Estimates, from a fitted model

Ge0.07TePb0.93's room-temperature ML-estimated band gap is 0.29 eV.

Zn0.99Cu1.96Sn0.74Ge0.28Se3.6S0.4's room-temperature ML-estimated band gap is 0.73 eV.